crystal & space group & system & theory & remark & result \\
\hline
amorphous SiO2/HfO2 with an oxide layer of 50% Ca and 50% Tl, at 10.9×10¹⁴ cations/cm² & - & - & ML-r2SCAN & a learned potential made the glass; this method failed a lab check; the HfO2 is largely crystalline & ΔV$_{th}$ -1.03 V \\
In$_{0.9375}$Al$_{0.0625}$As$_{0.1875}$P$_{0.8125}$/AlAs heterostructure on In$_{0.75}$Al$_{0.25}$As(001) & - & - & ML-HSE06 with spin–orbit coupling & this method failed a lab check & conduction band offset ΔE$_c$ (positive if lower in In$_{0.9375}$Al$_{0.0625}$As$_{0.1875}$P$_{0.8125}$) 0.3 eV \\
MgS/Al$_{0.1875}$Ga$_{0.8125}$As$_{0.625}$P$_{0.375}$ heterostructure on InP(110) & - & - & ML-HSE06 with spin–orbit coupling & this method failed a lab check & valence band offset ΔE$_v$ (positive if lower in Al$_{0.1875}$Ga$_{0.8125}$As$_{0.625}$P$_{0.375}$) -2.2 eV \\
Cu$_2$RuO$_5$ & P2$_1$, No. 4 & - & ML-r2SCAN & - & heat of formation -0.8 eV/atom \\
amorphous 35.1La$_2$O$_3$-50.7SiO$_2$-14.2Ta$_2$O$_5$ (mol%) & - & - & an ML model of a learned potential & - & density (d) 5.5 g/cm³ \\
Al$_3$BiO$_6$ & C2/m, No. 12 & palladium substitutional on aluminum (Pd$_{Al}$), at the defect's most favorable μ limit & ML-r2SCAN with HSE06 band edges & further charges may be stable & formation energy for E$_F$ in the middle of the band gap 1.3 eV \\
Ag(001)–YAlO$_3$(001) (orthorhombic perovskite structure) interface & - & - & ML-r2SCAN+rVV10 with HSE06 band edges & - & n-type barrier height 3.5 eV \\
amorphous Fe$_{56}$Co$_{22}$Nb$_{16}$Zr$_6$ & - & - & ML-r2SCAN & a learned potential made the glass & ΔE$_{form}$ 0.1 eV/atom \\
Ca$_2$Zn$_7$Al & P-4m2, No. 115 & (210) facet & ML-r2SCAN & - & ΔE_H$_2$O* (r2SCAN) -0.7 eV \\
Ar(110) on a Ba$_2$SnO$_4$(001) substrate & - & - & ML-r2SCAN+rVV10 & this method failed a lab check & work of interfacial separation 0.1 J/m² \\
amorphous Si$_{0.82}$B$_{0.18}$O$_{0.488}$N$_{0.948}$ & - & - & ML-r2SCAN with HSE06's shift & a learned potential made the glass; this method failed a lab check & estimated Tauc optical gap 4.8 eV \\
ScGaN2 & Pna21 & (110) surface & ML-r2SCAN & - & γ$_{surf}$ 1.7 J/m² \\
TiTaFeRu & F-43m & - & ML-r2SCAN & - & plasma energy 4.1 eV \\
amorphous Si$_{0.82}$Mg$_{0.14}$Y$_{0.04}$O$_{0.939}$N$_{0.601}$ & - & - & ML-HSE06 & a learned potential made the glass & estimated band gap including tail states 4.4 eV \\
Pm-3m RbCaF3(100) on Pm-3m SrTiO3(110), fit 2 & - & - & ML-r2SCAN+rVV10 with HSE06 band edges & - & valence band offset ΔE$_v$ (positive if lower in SrTiO$_3$) -3.1 eV \\
Y$_7$Pt$_2$S$_2$ & Imm2, No. 44 & (105) facet & ML-r2SCAN & - & γ$_{surf}$ 1.0 J/m² \\
TiCu$_2$Al/CdSe(0001) & - & - & ML-r2SCAN & - & interfacial energy σ 0.3 J/m² \\
AgGaSe$_2$(103) on ZnO(10-10) & - & - & ML-r2SCAN+rVV10 with HSE06 band edges & - & valence band offset ΔE$_v$ (positive if lower in ZnO) 1.5 eV \\
Dy$_{0.7}$Si$_{0.3}$O$_{1.65}$/ML WSe$_2$ gate stack & - & - & ML-r2SCAN with hybrid band edges & a learned potential made the glass; this method failed a lab check; 4f levels left out & conduction band offset ΔE$_c$ (positive if lower in WSe$_2$) 2.5 eV \\
K2Be3Se3O3 & F-43m & - & ML-DD-r2SCANH with spin-orbit coupling & - & estimated band gap 3.1 eV \\
C$_6$H$_8$N$_2$O$_4$S & P2$_1$/m, No. 11 & - & ML-r2SCAN+rVV10 & without LO-TO splitting & top zone-centre optical mode 3418 1/cm \\
Na$_3$BiHg$_2$O$_6$ & C2/m, No. 12 & (100) facet & ML-r2SCAN & - & E$_{vac}$ − E$_{VBM}$ 5.2 eV \\
SrTl(111)/BaHBr(001) Schottky contact & - & - & ML-r2SCAN+rVV10 with HSE06 band edges & this method failed a lab check & n-type barrier height 0.8 eV \\
Ca$_2$ZnN$_2$(001) on a CuCl(110) substrate & - & - & ML-r2SCAN+rVV10 & this method failed a lab check & work of interfacial separation 0.9 J/m² \\